Compound & Space group & System & Functional & Result \\
\hline
Sn4ZrF10 & R32, #155 & - & ML-r2SCAN+U & phonon cutoff frequency 542 cm-1 \\
WK6Pt2 & C2/m, #12 & - & ML-DFT-r2SCAN & universal anisotropy index A^U 2.73 \\
LaMgZn2Rh2 & Cmcm, #63 & - & ML-DFT-r2SCAN & reflectance at the dip 52.1 % \\
Cs2KZrSF5 & Pnma, #62 & T = 300 K & ML-DFT-r2SCAN & lattice thermal diffusivity 0.41 mm²/s \\
V4SbCo & Cmmm & - & ML-DFT-r2SCAN & stiffness matrix element C13 104 GPa \\
Sm2Ir2Al & P4_2/mnm, #136 & - & ML-DFT-r2SCAN & DOS at the Fermi level 0.512 per eV per atom \\
Lu3TiFeCo2Au6 & P-42m, #111 & - & ML-DFT-r2SCAN & reflectance (λ = 450 nm) 49.3 % \\
Ba3Al3AsSi2O14 & P321, #150 & neutral barium vacancy, Ba-rich limit & ML-DFT-r2SCAN & total magnetic moment change ΔM 1.39 μ_B \\
Sr2PdGa3 & Fmmm, #69 & - & ML-DFT-r2SCAN & DOS at the Fermi level 0.510 per eV per atom \\
La4Eu2Co2AuCl & Pmm2, #25 & - & ML-DFT-r2SCAN & spin polarization P of the electric current -14 % \\
Zn2MnWO6 & P21/c & (001) surface, from the bulk band edges & ML-DFT-HSE06 & conduction band minimum below the vacuum level 3.17 eV \\
MgCrGe2O6 & C2/c, #15 & - & ML-r2SCAN+U & bulk-to-shear modulus ratio 2.03 \\
Ni3PH & R-3c & - & ML-DFT-r2SCAN & absorption cross section per unit volume of a small sphere in water from 700 to 1350 nm 6.64 μm²/μm³ \\
Ru3Ir & Pm-3m, #221 & - & ML-DFT-r2SCAN & spin polarization P of the electric current 0 % \\
CuZrTaS4 & Imma & - & ML-DFT-r2SCAN & product of resistivity and electron mean free path along the most favourable axis 18.0 ×10⁻¹⁶ Ω m² \\
Ce2PO2 & P6_3/mmc, #194 & - & ML-DFT-r2SCAN & net magnetic moment μ 0.201 μB per atom \\